Estimates, from a fitted model

Each compound, then its ML-estimated enthalpy of formation ΔH_f [eV per atom]
Cs<sub>2</sub>Hg<sub>4</sub>Br<sub>7</sub> (cesium mercury bromide) is -1.00
GeI<sub>2</sub>O<sub>4</sub> is -1.00
intermetallic V<sub>5</sub>Ni<sub>2</sub> is -0.14
P<sub>4</sub>Si<sub>3</sub> is -0.23
H<sub>6</sub>CoN<sub>2</sub>Br<sub>2</sub> is -0.53
Zn<sub>2</sub>GeWO<sub>7</sub> is -1.96
Ag0.32Sb0.68 is 0.01
Pb<sub>3</sub>S<sub>8</sub>Ta<sub>2</sub> is -0.84
Sn<sub>4</sub>Bi<sub>2</sub>Te<sub>7</sub> (tin bismuth telluride) is -0.30
Ag<sub>3</sub>PSe<sub>2</sub> is -0.13
Na<sub>3</sub>WO<sub>3</sub>Br is -2.02
Na<sub>4</sub>Mn<sub>2</sub>Sn<sub>2</sub>O<sub>7</sub> (sodium manganese tin oxide) is -1.94
Ni3Sn7 is -0.22
Tl<sub>2</sub>Cu<sub>9</sub>Te<sub>3</sub>Cl<sub>2</sub>O<sub>24</sub> is -0.85
intermetallic CdPd<sub>3</sub> is -0.29
NaNbS<sub>3</sub> (sodium niobium sulfide) is -1.14